# Values estimated by a neural network for real and hypothetical materials

We ran ML-r2SCAN on monoclinic YScBe₂Al₃Ga₂Pt₈ [C2] and found that its enthalpy of formation is -1.00 eV/atom.
We ran ML-r2SCAN on the interface between crystalline Pb and a-HfSiO₄ (remark: a learned potential made the glass; this method failed a lab check) and found that its WF_eff is 4.26 eV.